# A fitted model's guesses for materials that may not exist (not calculations)

When Y2PtSn (P21/m) is calculated with ML-r2SCAN (remark: without LO-TO splitting), the highest Γ-point phonon frequency is 181 cm-1.
When an amorphous SiO₂/HfO₂ stack with an oxide layer whose cations are 75% tin and 25% barium is calculated with ML-r2SCAN (remark: a learned potential made the glass; this method failed a lab check; the HfO2 is largely crystalline), the ΔVth is -0.442 V.
We ran ML-r2SCAN on a neutral O vacancy in Sc3Ga5O12 (Ia-3d) (O-rich) and found that its defect formation energy is 4.45 eV.
When Mo in the Al matrix (T = 400 K) is calculated with ML-r2SCAN, the GB segregation free energy is -0.36 eV.
When ML WS₂ in contact with RhTe₂ is calculated with ML-r2SCAN+rVV10 with HSE06 band edges (remark: this method failed a lab check), the Ec − EF at the interface is 1.12 eV.
When amorphous (ZnO)₀.₃₉(WO₃)₀.₂₇(SiO₂)₀.₂(GeO₂)₀.₁₄ is calculated with ML-r2SCAN+rVV10 (remark: a learned potential made the glass), the Young's modulus E is 54 GPa.
When ZnVO3 (Cmcm) is calculated with ML-r2SCAN, quasi-harmonic to first order, the direction-averaged linear expansion coefficient αL(300 K) computed with the r2SCAN functional is 1.4 ppm/°C.
When LaAl₂GaCoFe (C2) is calculated with ML-HSEsol (remark: without LO-TO splitting), the highest Γ-point phonon frequency is 378 cm-1.
When amorphous Ca₄₈Ti₂₂Zr₂₀Ni₁₀ is calculated with ML-r2SCAN (remark: a learned potential made the glass), the ΔEf is 0.17 eV atom⁻¹.
When HfTi4Te10 (P-3m1) is calculated with ML-r2SCAN+rVV10, the estimated energy band gap is 0.00 eV.
When amorphous Sb₈Te₆₂Se₃₀ is calculated with ML-r2SCAN with HSE06's shift (remark: a learned potential made the glass; this method failed a lab check), the estimated optical gap E_opt from Tauc extrapolation is 0.59 eV.
When amorphous (ZnO)₀.₄₂(SiO₂)₀.₂₇(SnO₂)₀.₁₉(WO₃)₀.₁₂ is calculated with ML-r2SCAN with HSE06's shift (remark: a learned potential made the glass; this method failed a lab check), the estimated optical gap E_opt from Tauc extrapolation is 3.89 eV.
We ran ML-r2SCAN+rVV10 on BaNb₇O₉ (001) deposited on MgB₉N (101̄1) (remark: this method failed a lab check) and found that its work per unit area to separate the interface into two free surfaces is 1.85 J/m^2.
When amorphous Al₁₀Si₁₂Se₇₈ is calculated with ML-r2SCAN (remark: a learned potential made the glass), the static relative permittivity εr is 7.5.
When Sr₅Ge₃ deposited on 6H-SiC (0001) is calculated with ML-r2SCAN with HSE06 band edges (remark: this method failed a lab check), the Ec − EF at the interface is 0.80 eV.
We ran ML-HSE06 with spin–orbit coupling on the Al₀.₆₈₇₅Ga₀.₃₁₂₅As₀.₃₁₂₅Sb₀.₆₈₇₅/AlSb₀.₈₇₅P₀.₁₂₅ heterojunction, pseudomorphic on ZnTe(001) (remark: this method failed a lab check) and found that its VBM of Al₀.₆₈₇₅Ga₀.₃₁₂₅As₀.₃₁₂₅Sb₀.₆₈₇₅ relative to AlP₀.₁₂₅Sb₀.₈₇₅ is 0.08 eV.
We ran ML-r2SCAN+rVV10 on SnK₂Cl₆ (Fm3̄m) and found that its electron band mass is 0.53 mₑ.
When amorphous Hf71Ta29 oxynitride with 36% N is calculated with ML-r2SCAN with HSE06's shift (remark: a learned potential made the glass; this method failed a lab check), the estimated optical gap E_opt from Tauc extrapolation is 3.39 eV.
We ran an ML model of a dielectric-dependent hybrid with spin–orbit coupling on the Sr₀.₅Ba₀.₅ZrO₃/SrSn₀.₅Zr₀.₅O₃ heterojunction, pseudomorphic on KTaO₃(001) (remark: this method failed a lab check) and found that its VBM of Ba₀.₅Sr₀.₅ZrO₃ relative to SrZr₀.₅Sn₀.₅O₃ is 0.27 eV.
When the (010) NiY₂O₃F₂ surface (Cccm) (from the bulk band edges) is calculated with ML-r2SCAN+U, the VBM depth below vacuum is 6.67 eV.
We ran ML-r2SCAN on the amorphous HfSiO₄–largely disordered Zr₃Ni interface (remark: a learned potential made the glass; this method failed a lab check) and found that its EWF is 3.88 eV.
When Fd-3m LaMg2(100) on I4/mmm SrO2(001) is calculated with ML-r2SCAN+rVV10 with HSE06 band edges (remark: this method failed a lab check), the Ec − EF at the interface is 1.25 eV.
We ran ML-HSE06 on RbTcSe₂O₈ (P1̄) and found that its estimated energy band gap is 2.08 eV.
We ran ML-r2SCAN on the Co_Cu + Cu_Co antisite pair in CoCu₃ (Fm3̄m) (charge: 0) and found that its swap energy ΔE_swap for two nearby atoms is -0.11 eV.